tetragonal NiPd₂Au (P4/mmm, #123) was studied in ML-r²SCAN, where its compression modulus equals 175 GPa.
trigonal AgLaO₂ (P3₂21, #154) was studied in ML-r²SCAN, where its compression modulus equals 96 GPa.
Within ML-r²SCAN, monoclinic TlScP₂O₇ (P2₁/c, #14) is found to have a compression modulus of 58 GPa.
MnHg2P2 (P-3m1) was studied in ML-r²SCAN, where its compression modulus equals 44.6 GPa.